Approximate values from a learned model (not simulated directly).

formula, space group, case, method, remark, result
Be2H2Se, #6, -, ML-r2SCAN, -, formation energy -0.39 eV per atom
crystalline Hf3TiC4 electrode on ZrO2, -, -, ML-r2SCAN, a learned potential made the glass, unrelaxed work of separation 2.12 J/m²
Zr2Ta5Ti3Mo5Ru5, #44, -, ML-r2SCAN, -, formation energy -0.41 eV per atom
"melt-quenched amorphous Al–Ta–La–O (28.2 at.% Al, 6 at.% Ta, 3.4 at.% La and 62.4 at.% O)", -, -, an ML model of a learned potential, -, density 4.47 g/cm³
Ni2C, Pnma, (010) surface, ML-r2SCAN, -, adsorption energy of H by r2SCAN -0.62 eV
BeZnGa3Ag3S8, #52, -, ML-HSEsol, -, static dielectric constant 8.5
Ir6MgGa2Al3, Immm, (100) surface, ML-RPBE, -, adsorption energy of H by RPBE -0.64 eV
ML BiOCl/Ru (10-10) interface, -, -, ML-r2SCAN+rVV10 with HSE06 band edges, this method failed a lab check, electron barrier -0.29 eV
C2H8CaN8O6, C2/c, -, ML-r2SCAN+rVV10, -, predicted band gap 3.49 eV
Hf3TiIr9Ru, #123, -, ML-r2SCAN, -, predicted band gap 0.00 eV
"melt-quenched amorphous Si–Sn–Ba–O (17.7 at.% Si, 10.1 at.% Sn, 8.3 at.% Ba and 63.9 at.% O)", -, -, ML-r2SCAN, a learned potential made the glass, static dielectric constant 9.1
NiSi (001) (Pnma) on an InSb (111)A (F-43m) substrate, -, -, ML-r2SCAN+rVV10, this method failed a lab check, work of separation 1.57 J/m²
Ti host with P solute at T = 600 K, -, -, ML-r2SCAN, -, free energy of segregation to grain boundaries -0.67 eV
ordered Ga0.5Al0.5As, #26, "As–Al exchange defect, charge: 0", ML-r2SCAN, -, energy to exchange two nearby atoms 2.72 eV
ZrP2Te6, #84, "(101) surface plane, from the bulk band edges", ML-HSE06, -, ionization potential 5.39 eV
TlTaO4, #109, -, ML-HSE06, -, static dielectric constant 44.8